Estimated by a model fitted to DFT

baddeleyite (zirconium(IV) oxide), interstitial Mn atom neighboring an interstitial Cr atom | ML-predicted DFT-HSE06 | pairing energy (energy cost of separating the pair) for Crᵢ³⁺ + Mnᵢ⁴⁺ ⇌ (Crᵢ–Mnᵢ)⁷⁺ -1.67 eV
zinc blende SiGe, interstitial Fe atom neighboring Si-site C, ordered alloy structure | ML-predicted DFT-HSE06 | pairing energy (energy cost of separating the pair) for C(Si)⁰ + Feᵢ⁰ ⇌ (C(Si)–Feᵢ)⁰ 0.07 eV
monoclinic gallium sesquioxide, Ga-site Mo neighboring Ga-site K | ML-predicted DFT-HSE06 | pairing energy (energy cost of separating the pair) for K(Ga)⁰ + Mo(Ga)²⁺ ⇌ (K(Ga)–Mo(Ga))²⁺ 1.26 eV
zinc blende gallium monophosphide, Ga-site Ti neighboring Ga-site In | estimated DFT-HSE06 | pairing energy (energy cost of separating the pair) for In(Ga)⁰ + Ti(Ga)¹⁺ ⇌ (In(Ga)–Ti(Ga))¹⁺ 0.07 eV